ML-DFT-HSE06 gives Mn₄Ca₃Sr₃S₁₂ (space group Pbam) an ε∞ of 6.47.

ML-DFT-HSE06 predicts that InBiO₃ (space group P6₃cm) has an ε∞ of 4.95.

ML-DFT-r2SCAN gives Y2TiSeO8 (space group I-4) an ε∞ of 4.24.

ML-DFT-HSE06 gives CdMg₃Te₄ (space group P-43m) an ε∞ of 5.45.